Rough figures, taken from calculations and perturbed at random.

For Hf migration by the vacancy mechanism in In2O3 (Ia-3, bixbyite, on In's site, paired with a vacancy of In, charge -2), the Em (3D) expected from approximate r2SCAN is about 2.39 eV.
Modelling diffusion of interstitial gold in polar orthorhombic hafnium(IV) oxide (singly negative) (remark: In r2SCAN a form with the displaced host atom further from the guest, or the host further rearranged, lies up to 0.1 eV below the lowest compact form) with approximate HSE06, one finds that the E_mig along [0 0 1] is about 1.3 eV.
Evaluating the Em (3D) for migration of the In_{Cu}–V_{Cu} pair in fcc copper with approximate r2SCAN gives 1.52 eV.
Question: For diffusion of interstitial iron in corundum aluminum(III) oxide (doubly positive) (remark: At the highest saddle the closed shell isn't the lowest electronic state; If the spin changes on the way, to 4 unpaired electrons, the barrier in r2SCAN could be as low as 3.06 eV; If the spin changes on the way, to 4 unpaired electrons, the barrier in HSE06 could be as low as 2.54 eV; If the spin changes on the way, to 2 unpaired electrons, the barrier in r2SCAN in the smaller cell could be as low as 3.61 eV), what is the E_mig along [0 0 1] in approximate r2SCAN? Answer: about 5.0 eV.
Approximate r2SCAN puts the E_mig along [1 -1 -1] for N migration by the vacancy mechanism in Y3Al5O12 (Ia-3d, garnet, on O's site, paired with a vacancy of O, charge -1) (remark: At the highest saddle the closed shell isn't the lowest electronic state) at about 3.6 eV.
For diffusion of interstitial sulfur in tetragonal strontium titanium trioxide (net charge 0), the approximate HSE06 Em (3D) is 0.7 eV.
With exchange and correlation described by approximate r2SCAN, the Em (3D) for diffusion of interstitial vanadium in 3C-carborundum (net charge 0, unpaired electrons: 5) (remark: In r2SCAN, at the highest saddle, a mostly filled level lies 0.13 eV above the host's conduction edge, so with that method's gap the defect may not hold this charge there; If the spin changes on the way, to 3 unpaired electrons, the barrier in r2SCAN could be as low as 2.88 eV; If the spin changes on the way, to 3 unpaired electrons, the barrier in HSE06 could be as low as 2.90 eV; If the spin changes on the way, to 1 unpaired electrons, the barrier in r2SCAN in the smaller cell could be as low as 3.09 eV) is 3.60 eV.
Turning to diffusion of interstitial chlorine in zincblende boron monoarsenide (singly negative), the approximate HSE06 Em (3D) amounts to 2.1 eV.
For a system consisting of S migration by the interstitial mechanism in GaP (F-43m, zinc-blende, charge 0), the approximate r2SCAN Em (3D) is about 0.48 eV.
